Sr4Pd2Pt(0001) surface (R-3m, No. 166) by ML-r2SCAN meta-GGA -> surface energy γ 0.40 J m-2